Output of a DFT surrogate for materials that may not exist:

Calculations on crystalline Nb₃HfC₄ on top of a-Al₂O₃ with ML-DFT (r2SCAN) (remark: a learned potential made the glass) yield a unrelaxed work of separation of 1.28 J/m².

With ML-r2SCAN+rVV10, we obtain for amorphous 74.4SnO₂·11.1In₂O₃·14.4ZnO (remark: a learned potential made the glass) a density of 6.57 g/cm³.

With ML-r2SCAN+rVV10, we obtain for a neutral Te vacancy in CuZnAsTe (Pca21) (Te-rich) a formation energy of 2.16 eV.

With ML-r2SCAN+U, we obtain for Br₃Co₅MoNaO₉ (#119) an estimated band gap of 0.71 eV.